Machine-learning estimates, not calculations

Q: What does ML-predicted r2SCAN+rVV10 give for a film of NbSe2(0001) on CuFeO2(01-12) (remark: this method failed a lab check: work of separation)?
A: The interface separation energy is 0.6 J m-2.

Task: estimate the ML-predicted r2SCAN+rVV10 result for a film of PtTe(0001) on NbSe2(0001).
Answer: interface separation energy 0.4 J m-2

Q: What does ML-predicted r2SCAN+rVV10 give for a film of Ag(110) on PbTe(110) (remark: this method failed a lab check: work of separation)?
A: The interface separation energy is 1 J m-2.

Task: estimate the ML-predicted r2SCAN+rVV10 result for W(110) on VB(101) (remark: this method has passed no lab check, and failed one on pairs that react).
Answer: work of interfacial separation per unit area 5 J m-2

Task: estimate the ML-predicted r2SCAN+rVV10 result for a film of V3B2(100) on KAs(001) (remark: this method failed a lab check: work of separation).
Answer: interface separation energy 1.7 J m-2

Task: estimate the ML-predicted r2SCAN+rVV10 result for a film of Ba3In2O6(001) on As2Se3(010).
Answer: interface separation energy 0.4 J m-2

Task: estimate the ML-predicted r2SCAN+rVV10 result for Pbam Bi2Al4O9(010) on Pm-3m KMgH3(110).
Answer: interface separation energy 0.6 J m-2

Task: estimate the ML-predicted r2SCAN+rVV10 result for a film of Ba3SnO(110) on Ba2NF(10-14) (remark: this method failed a lab check: work of separation).
Answer: interface separation energy 0.5 J m-2